CaSiTeO6 [#149] / ML-DFT-HSE06 / estimated bandgap energy: 5.59 eV
Pnnm Bi2O2S(011)/F-43m SiC(110) heterojunction / ML-r²SCAN+rVV10 with HSE06 band edges / valence-band offset (Bi2O2S minus SiC): -0.12 eV
Y3ScSi3SnO14 [#5] / ML-DFT-r2SCAN (remark: without LO-TO splitting) / highest phonon wavenumber at q = 0 (without LO–TO splitting): 1008 cm^-1
ZrSiTe contact to monolayer PbI2 / ML-r²SCAN+rVV10 / unrelaxed work of separation W_sep: 0.19 J m⁻²